Machine-learning estimates for possibly hypothetical materials:

ML-r2SCAN with HSE06 band edges predicts that W on Ta's site in Y3TaO7 (space group C2221) (remark: further charges may be stable) has a transition level above valence band (0/-1) of 3.98 eV.
ML-r2SCAN+rVV10 predicts that CdF2 (space group R-3m, No. 166) (T = 300 K) has an isotopically pure lattice thermal conductivity of 4.0 W/(m K).
ML-r²SCAN gives the B–Si exchange defect in SiB2O5 (space group C2221, No. 20) (charge: 0) an energy to exchange two nearby atoms of 1.08 eV.
ML-r²SCAN predicts that the (100) surface of YTaO4 (space group Pbca) has a surface energy of 1.18 J/m2.
ML-r2SCAN and r2SCAN+rVV10 predicts that ZrHf2Na3K3GeTe10 (space group C2/c, No. 15) has a static dielectric constant of 33.4.
ML-r²SCAN gives the (112) surface of AuRh12ZnMg5C5 (space group I4/mmm, No. 139) an adsorption energy of F by r2SCAN of -1.39 eV.
ML-HSE06 gives Mn3Sb5At2O10 (space group P21/c, No. 14) an estimated band gap of 2.43 eV.
ML-r²SCAN predicts that Co3CaSi2 (space group P6/mmm, No. 191) has a bulk modulus of 157 GPa.
ML-r²SCAN gives a dilute Ag solute in In (space group I4/mmm) a heat of solution from its element of 0.30 eV.
ML-r2SCAN+rVV10 predicts that amorphous zirconium titanium tellurium oxide (Zr0.53Ti0.28Te0.19O2) (remark: a learned potential made the glass) has a density of 5.06 g/cm³.
ML-r2SCAN+rVV10 predicts that a stack of two Nb2CuO4 monolayers (remark: this method failed a lab check) has a work of separation of 0.391 J/m².
ML-HSE06 predicts that the O_F defect in ZnF2 (space group Fm-3m, No. 225) (remark: further charges may be stable) has a transition level above valence band (+1/0) of 0.81 eV.
ML-HSE06 gives the (001) surface of Ga2Ba3N4 (space group Pnma, No. 62) (from the bulk band edges) an ionization potential of 2.43 eV.
ML-r²SCAN gives Ga6Bi (space group I4/mmm, No. 139) an estimated band gap of 0.00 eV.
ML-r2SCAN+rVV10 predicts that amorphous Sb24Ge6Si5Se65 (remark: a learned potential made the glass) has a density of 4.68 g/cm³.
an ML model of the study of a defect (r2SCAN, against HSE06's band edges, with one trapped carrier's self-interaction removed) predicts that the Mg_Y defect in Y2Mg7GeW2N12 (space group Pmn21, No. 31) (remark: further charges may be stable) has a defect's formation energy in mid-gap, under the growth that favours it of 0.38 eV.
ML-r²SCAN gives Zn26PbS27 (space group F-43m, No. 216) an estimated band gap of 1.50 eV.
ML-r²SCAN predicts that Zn11Zr4Si (space group Pmmm, No. 47) has a shear modulus of 68 GPa.
ML-r2SCAN+rVV10 with HSE06 band edges gives monolayer phosphorene on Ir(100) (remark: this method failed a lab check) an electron barrier of 0.28 eV.
ML-r²SCAN predicts that Ca4Th2Al9Si9 (space group R3m) has a shear modulus of 44.8 GPa.
ML-HSE06 predicts that the N_O defect in Y2O2S (space group P-3m1, No. 164) (remark: further charges may be stable) has a transition level above valence band (0/-1) of 1.12 eV.
ML-r²SCAN gives Gd2Ba9Se2O25 (space group P4/nmm, No. 129) an electronic permittivity by r2SCAN of 3.84.
ML-r2SCAN+rVV10 with HSE06 band edges predicts that Pt(001) on a Li2SiO3(100) substrate has an electron barrier of 3.98 eV.
ML-r2SCAN+rVV10 predicts that the (100) surface of Y2ZrO5 (space group P21/c) has an ionization potential of 5.80 eV.